Properties predicted by machine learning for materials that may not exist.

1. α-W(110) on ZnGa2O4(111): ML-r²SCAN+rVV10 with HSE06 band edges (remark: this method failed a lab check) φBn 0.27 eV
2. Hg2Zn2OF6 (#227): ML-HSE predicted bandgap energy 2.29 eV
3. PbSnO3/SrZrO3 on SrHf0.25Ti0.75O3(001): an ML model of a dielectric-dependent hybrid with spin–orbit coupling (remark: this method failed a lab check) valence band offset Ev(PbSnO3) − Ev(SrZrO3) 0.97 eV
4. Zr2TcC2 (#12): ML-r²SCAN compression modulus 200 GPa
5. CaO(100)/PtP2(100): ML-r²SCAN+rVV10 with HSE06 band edges valence band offset Ev(CaO) − Ev(PtP2) -1.63 eV
6. interface between Pt5Ga3 and InGaP2(001): ML-r²SCAN areal energy density of the interface 0.49 J/m2
7. CdTe/GaAsSb (87.5% Sb) on CdTe(001): ML-HSE06 with spin–orbit coupling (remark: this method failed a lab check) conduction band offset Ec(GaAs0.125Sb0.875) − Ec(CdTe) -0.54 eV
8. TlNaSe2(101) surface (#119): ML-r²SCAN surface energy σ 0.22 J/m2
9. Si28H40O2 (#2): ML-r²SCAN+rVV10 compression modulus 11.0 GPa
10. NiAl(110) coating on Sc2Si2O7(111): ML-r²SCAN+rVV10 (remark: this method failed a lab check) W_sep 0.82 J/m2
11. K2PbThS4 (#10): ML-HSE predicted bandgap energy 2.65 eV
12. TiRu4Sn3 (I4/mmm): ML-r²SCAN Drude plasma energy ħΩ_p 2.50 eV
13. C11H8Cl3O7Re (#2): ML-r²SCAN+rVV10 predicted bandgap energy 2.00 eV
14. Yb3Cu7Bi6Br3O15 (#36): ML-r²SCAN shear modulus μ 25.5 GPa
15. OsSb4B4 (#1): ML-r²SCAN r2SCAN-calculated ε_inf 16.2
16. GaAsSb (50% Sb)/Al0.9375Ga0.0625As0.8125Sb0.1875 on InAs(001): ML-HSE06 with spin–orbit coupling (remark: this method failed a lab check) conduction band offset Ec(Al0.9375Ga0.0625As0.8125Sb0.1875) − Ec(GaAs0.5Sb0.5) 0.36 eV
17. TaSi2(0001) on PtO2(010): ML-r²SCAN+rVV10 with HSE06 band edges (remark: this method failed a lab check) φBn 0.93 eV
18. amorphous Al16Ge30Si27S27 (at.%): an ML model of a learned potential density 3.39 g/cc
19. Sc2Ta3In10Pb3S14(100) surface (#2): ML-r²SCAN surface energy σ 0.18 J/m2
20. Ca4Al4CuNi7 (Pmma), Ni and Al on each other's sites, charge: 0: ML-r²SCAN formation energy of a close antisite pair 1.13 eV
21. K4LiPa3S8 (#166): ML-r²SCAN+rVV10 compression modulus 44.8 GPa
22. La2(CN2)3 (C2/m): ML-r²SCAN formation energy from the elements -0.90 eV/atom
23. interface between RhGe and β-Ga2O3(100): ML-r²SCAN with HSE06 band edges (remark: this method failed a lab check) φBn 0.58 eV
24. amorphous SiO2/HfO2 stack with an oxide layer whose cations are 50% molybdenum and 50% phosphorus: ML-r²SCAN (remark: a learned potential made the glass; this method failed a lab check; the HfO2 is largely crystalline) ΔVt -0.358 V
25. GaAs0.5Sb0.5/CdS0.5Se0.4375Te0.0625 on GaAs0.3125Sb0.6875(001): ML-HSE06 with spin–orbit coupling (remark: this method failed a lab check) conduction band offset Ec(CdS0.5Se0.4375Te0.0625) − Ec(GaAs0.5Sb0.5) -0.35 eV
26. Ba3Bi2Te6 (R-3m), neutral Bi vacancy, Bi-rich: ML-r²SCAN+rVV10 ΔEf 2.35 eV
27. SrNi(MoO4)2 (#4): ML-r²SCAN+U and HSE06 static k value 9.1
28. ZnGa2P2O (#36): ML-r²SCAN shear modulus μ 47.7 GPa
29. amorphous Al₂O₃–BaO–ZrO₂ (37.9 mol% Al₂O₃, 38.6 mol% BaO, 23.4 mol% ZrO₂): ML-r²SCAN (remark: a learned potential made the glass) εs 12.0
30. Y4Ge3S12 (#12), substitutional Fe impurity at the Y site: ML-r²SCAN+rVV10 with HSE06 band edges (remark: further charges may be stable) (0/+) thermodynamic transition level above the valence band edge 0.39 eV
31. GaAsSb (87.5% Sb)/GaAsSb (25% Sb) on GaAs(001): ML-HSE06 with spin–orbit coupling (remark: this method failed a lab check) conduction band offset Ec(GaAs0.75Sb0.25) − Ec(GaAs0.125Sb0.875) -0.15 eV
32. Cu2WS4 (#2): ML-r²SCAN r2SCAN-calculated ε_inf 6.83